Properties predicted by machine learning (not first-principles results)

Calculations on Ti2Cr2Fe15CoPt40 (space group R3) with ML-DFT (r2SCAN) yield a shear modulus of 80 GPa.